Rough figures, taken from calculations and perturbed at random.

This section concerns diffusion of gallium-site iron via gallium vacancies in GaAs (F$\bar{4}$3m, zinc-blende, 3- charge state, unpaired electrons: 5), whose highest saddle-point energy for solute jumps in approximate r²SCAN is about 0.71 eV.
Note that the approximate r²SCAN highest saddle-point energy for solute jumps for diffusion of titanium-site palladium via titanium vacancies in TiC (Fm$\bar{3}$m, rock-salt) (remark: The search reached its limit of time before it had tried every likely hop, so a lower path is likelier than usual; The C atoms round a vacancy of Ti can bond to each other in many ways, of which a search meets only some) is 4.82 eV.
According to approximate r²SCAN, the highest saddle-point energy for solute jumps for diffusion of oxygen-site fluorine via oxygen vacancies in In$_2$O$_3$ (Ia$\bar{3}$, bixbyite, 1+ charge state) (remark: r2SCAN's barrier changed by -0.48 eV from the smaller supercell to the larger, so it may not be converged in the cell's size; The final single points moved r2SCAN's barrier by +0.17 eV, so it depends on the k-points, or on which electronic state a run finds; At the lowest form or the saddle a carrier is only weakly bound, and spreads over much of the supercell) equals 1.30 eV.
The value we adopt for the approximate r²SCAN highest saddle-point energy for solute jumps of diffusion of cadmium-site calcium via cadmium vacancies in CdTe (F$\bar{4}$3m, zinc-blende, 2- charge state) is 0.64 eV.
Approximate r²SCAN predicts the highest saddle-point energy for solute jumps for diffusion of silicon-site germanium via silicon vacancies in NiSi (Pnma, orthorhombic) to be 0.82 eV.
The approximate HSE highest saddle-point energy for solute jumps for diffusion of oxygen-site fluorine via oxygen vacancies in Al$_2$O$_3$ (C2/m, θ-phase, 1+ charge state) (remark: At the highest saddle the closed shell isn't the lowest electronic state) is 3.8 eV.
Approximate HSE | Be migration by the vacancy mechanism in CaF2 (Fm-3m, fluorite-type, on Ca's site, paired with a vacancy of Ca, charge -2) | highest saddle-point energy for solute jumps | 0.77 eV
Method: approximate HSE; property: highest saddle-point energy for solute jumps; structure: Si migration by the vacancy mechanism in YOF (R-3m, rhombohedral, on Y's site, paired with a vacancy of Y, charge -2); value: 2.2 eV.
Approximate HSE highest saddle-point energy for solute jumps for diffusion of oxygen-site nitrogen via oxygen vacancies in TiSrO$_3$ (I4/mcm, tetragonal, 1+ charge state) (remark: The test that the top is a first-order saddle didn't settle): 1.51 eV.
For diffusion of tantalum-site cobalt via tantalum vacancies in Ta (Im$\bar{3}$m, bcc), the approximate r²SCAN highest saddle-point energy for solute jumps is about 2.12 eV.
